Predictions of a model fitted to DFT for materials that may not exist

We ran ML-r2SCAN on the F impurity in Ni at T = 500 K and found that its grain boundary segregation free energy is -1.47 eV.